## HoSc2O4Br (P4/mmm)
ML-HSE06 hybrid DFT results
electronic permittivity: 3.90

## ZnO (0001)/Sc3Si5 interface
ML-r2SCAN with HSE06 band edges results
remark: this method failed a lab check
electron barrier: -0.60 eV